- YMg3N3 [Pnma]: ML-hybrid DFT (HSE06) high-frequency dielectric constant ε_∞ 5.56
- NaLi2NbS4 [Ama2]: ML-DFT (r2SCAN) optical dielectric constant calculated with r2SCAN 3.83
- Er3Sb7Mo4O29 [C2/m, no. 12]: ML-DFT (r2SCAN) high-frequency dielectric constant ε_∞ 4.98
- Zn6Y6S10O5 [Ibam, no. 72]: ML-DFT (r2SCAN) optical dielectric constant calculated with r2SCAN 5.75
- TcCs2O3 [P321, no. 150]: ML-hybrid DFT (HSE06) high-frequency dielectric constant ε_∞ 3.24
- GaCsSe2 [C2/m, no. 12]: ML-DFT (r2SCAN) optical dielectric constant calculated with r2SCAN 4.15
- Lu2MgSiF12 [R-3, no. 148]: ML-DFT (r2SCAN) optical dielectric constant calculated with r2SCAN 2.03
- Tb2SnO5 [Pnma]: ML-hybrid DFT (HSE06) high-frequency dielectric constant ε_∞ 3.87
- Zn2CdUO6 [C2/m]: ML-hybrid DFT (HSE06) high-frequency dielectric constant ε_∞ 4.11
- NbTiAgBaO6 [F-43m, no. 216]: ML-hybrid DFT (HSE06) high-frequency dielectric constant ε_∞ 5.68
- AlK6P3 [P2_1/m, no. 11]: ML-DFT (r2SCAN) optical dielectric constant calculated with r2SCAN 5.28
- Sr6TeS5 [C2/m]: ML-hybrid DFT (HSE06) high-frequency dielectric constant ε_∞ 4.43
- Ta3Ba5O12Cl [P-3, no. 147]: ML-DFT (r2SCAN) high-frequency dielectric constant ε_∞ 3.26
- IrSb4O12 [I4/mmm]: ML-hybrid DFT (HSE06) high-frequency dielectric constant ε_∞ 4.56
- Fr2KNiF6 [I4/mmm]: ML-r2SCAN+U and HSE06 high-frequency dielectric constant ε_∞ 2.42
- Cu7NaBa8Se8F8 [Cm, no. 8]: ML-DFT (r2SCAN) optical dielectric constant calculated with r2SCAN 5.38
- Ba4GeN4 [P2_1/c, no. 14]: ML-DFT (r2SCAN) optical dielectric constant calculated with r2SCAN 6.61
- CuMnTeO6 [P42nm]: ML-hybrid DFT (HSE06) high-frequency dielectric constant ε_∞ 7.73
- Y3RhO6 [Cmc21]: ML-r2SCAN0 high-frequency dielectric constant ε_∞ 4.15
- AlFeF6 [R-3, no. 148]: ML-hybrid DFT (HSE06) high-frequency dielectric constant ε_∞ 2.22
- CaNaIO6 [Pm, no. 6]: ML-hybrid DFT (HSE06) high-frequency dielectric constant ε_∞ 2.93
- CoGd3Sr5BrO10 [P-1, no. 2]: ML-hybrid DFT (HSE06) high-frequency dielectric constant ε_∞ 3.68
- Li6CdBr8 [Fm-3m]: ML-hybrid DFT (HSE06) high-frequency dielectric constant ε_∞ 3.28
- BiTeSe [P2_1/c, no. 14]: ML-DFT (r2SCAN) high-frequency dielectric constant ε_∞ 21.2